All results below come from a machine-learned surrogate that estimates what the named method would give; none is a calculation or measurement. Some random noise has been added.

Property: complex binding energy (sum of the two neutral formation energies minus that of the neutral pair); system: a single H interstitial paired with the Sr_Al substitutional defect at nearest-neighbour distance in α-Al2O3; ML-predicted HSE06 value: 6.24 eV.
What does ML-predicted HSE06 give for the neutral complex binding energy of interstitial Li paired with Zr substituting for Ge at nearest-neighbour distance in SiGe (F-43m)? 0.9 eV.
For As on the O sublattice and one W atom in an interstitial position on neighbouring sites in rutile TiO2 (remark: all defects neutral), the ML-predicted HSE06 pair binding energy is about 1.4 eV.
The ML-predicted HSE06 number for the defect-defect binding energy of the 1NN complex of interstitial Nb with Se on the C sublattice in diamond (remark: all defects neutral) is 1.5 eV.
Evaluating the relaxed adhesion energy (work per area to split the interface, minimized over which surface keeps the impurity) for the Sn(100)/TaN(110) (rock salt structure) boundary decorated with an amount of B equivalent to 0.62 ML (remark: this method has passed no lab check, and failed one on pairs that react) with ML-predicted r2SCAN+rVV10 gives 1.5 J/m².
At the ML-predicted HSE06 level, the association energy (energy released on pairing, with all species neutral) for a single In atom replacing Ge and H on the O sublattice side by side in rutile GeO2 is 1.0 eV.
If you need the capture energy (drop in energy on adding one neutral interstitial to the neutral cluster) for interstitial O bound to the Se2V complex in silicon, ML-predicted HSE06 gives 2.4 eV.
The ML-predicted HSE06 functional places the neutral-pair binding energy (positive when the pair is more stable than its separate neutral parts) for one vanadium atom in place of a host Ge atom adjacent to the S interstitial in SiGe at about 2.3 eV.
If you need the segregation energy per dopant atom for a single Co interstitial at the interface of Si(110) with an overlayer of TaIr3 (remark: an idealized interface), ML-predicted r2SCAN gives -1.8 eV.
Estimated segregation energy (energy change on moving the dopant from inside the semiconductor to its most stable interface site) for a single N atom replacing Ge at the boundary between Ge(110) and a film of Nb3Ge (remark: an idealized interface) (ML-predicted r2SCAN): -3.80 eV.
Within ML-predicted HSE06, the pair binding strength (energy by which the neutral pair lies below its separate neutral constituents) for an interstitial S atom and Ge occupying one Hf site in adjacent positions in the hafnon, HfSiO4 lattice comes to 2.75 eV.
For substitutional Sb at the interface that Ge(001) forms with Er3Si5 (remark: an idealized interface), the ML-predicted r2SCAN bulk-to-interface segregation energy is -1.3 eV.
We report the ML-predicted HSE06 pair binding energy (neutral charge states, negative if unbound) for Bi substituting for Te and one Hf atom in an interstitial position in adjacent positions in the zinc-blende CdTe lattice as about 2.5 eV.
[ML-predicted HSE06] The binding energy (neutral pair relative to its separate neutral parts, positive if bound) for a defect pair in SiGe with La at a site normally held by Si next to Ru occupying one Si site is 1.0 eV.
